{"formula": "melt-quenched amorphous silicon aluminum oxynitride (Al/(Si+Al) = 0.27, N/(N+O) = 0.23)", "xc": "ML-r²SCAN with HSE06's shift", "remark": "a learned potential made the glass; this method failed a lab check", "predicted Tauc gap [eV]": 5.78}